Estimates, from a fitted model

# ML-estimated formation enthalpy [eV per atom]; ML-estimated Debye temperature Θ_D [K]; ML-estimated highest Raman-active frequency [cm⁻¹]; ML-estimated bulk modulus [GPa]
Li2PdF4: -2.5 384 580 51
Li2Dy: 0.02 196 300 21.4
Zn0.4Hg0.6Te: -0.32 161 180 44.1
C2/m KGa(SeO4)2: -1.3 316 970 33.1
DySbO4: -2.7 422 770 162
Rb3TbAu3Cl15: -1.3 125 370 12.8
Cs3Nb2Te11: -0.64 130 250 16.7
BeAs3: -0.19 349 490 61
F16Rb2Ta2Ti: -3.4 205 760 16.6
Ni2IrGa: -0.29 314 240 220
Hf3Ni4: -0.50 241 260 152
CuI2: -0.23 134 180 17.6
Y3Tl9Si2Te4S9: -0.9 154 480 29.6
Li4Hg3SbI12: -0.72 114 300 14.8
CsO3: -0.68 152 1200 15.9
Co2TiSb: -0.46 364 240 167
ReBr3: -0.52 116 290 11.4
LuHf3TlTe6Se2: -1.1 159 210 33.9
ClO3: -0.12 206 1300 10.4
K4Ge6: -0.23 224 280 23.5
Mn6N5.39O0.01: -0.42 614 510 168
Ba4Mo2Ni2WO15: -2.5 369 880 112
Al3Co2Cl13: -1.6 203 480 13.7
Ba4Mn3O10: -2.6 382 690 112
orthorhombic CdTeO4 (Pmn21): -1.3 335 770 109
HoSO3F: -2.8 299 1100 55
Ba14Si19: -0.52 243 430 34.3
C3Na3O9Sm: -2.2 404 1500 58
Rb2PdCl4: -1.6 163 330 13.6
Ti2Al3: -0.43 580 350 109
Rb4(ZrS5)3: -1.3 232 490 26.0
GdGeO: -2.3 311 480 90